Surrogate-model predictions

At the ML-HSE06 level, Ti_Cd with a neighbouring V_Cd with charge 0 in CdTe (F-43m) (zinc-blende) shows a migration energy of 1.55 eV.
At the surrogate HSE06 level, a single F interstitial directly beside N on the O sublattice in rutile GeO2 shows a charge-neutral pair binding energy of 0.62 eV.